ML estimates for known or invented materials (not calculations)

Within ML-r²SCAN, cobalt containing dissolved selenium at 750 kelvin is found to have a free energy of segregation to grain boundaries of -0.77 eV.